compound & symmetry & theory & static dielectric constant \\
\hline
MgNiSnO$_{4}$ (magnesium nickel tin oxide) & P1, triclinic & ML-DFT-r2SCAN & 10 \\
potassium zirconate (K$_{2}$ZrO$_{3}$) & Cmcm, orthorhombic & ML-PBE0 & 12 \\
MnSeO4·H2O & C2/c & ML-r2SCAN+U and HSE06 & 7 \\
GeMg$_{2}$N$_{4}$Sn & Pmn2$_{1}$, orthorhombic & ML-DFT-r2SCAN & 9 \\
Al3RhSe3SF4 & I-42m & ML-DFT-r2SCAN & 10 \\
Fr$_{2}$Mn$_{3}$S$_{4}$ (francium manganese sulfide) & Ibam, orthorhombic & ML-r2SCAN+rVV10 and HSE06 & 8 \\
NaRuO3 & R3c & ML-r2SCAN, with HSE06's ε∞ & 52 \\
strontium hexahydroxozincate (Sr$_{2}$Zn(OH)$_{6}$) & P2$_{1}$/c, monoclinic & ML-DFT-r2SCAN & 13 \\
As$_{7}$Ba$_{4}$O$_{24}$P & P-31m, trigonal & ML-DFT-r2SCAN & 11 \\
Bi$_{3}$Fe$_{2}$O$_{10}$Sb & Pnnm, orthorhombic & ML-r2SCAN+U and HSE06 & 33 \\
LuO$_{6}$RbSe$_{2}$ & P6$_{3}$mc, hexagonal & ML-DFT-r2SCAN & 8 \\
ScCuO3 & Pnma & ML-r2SCAN+U and HSE06 & 19 \\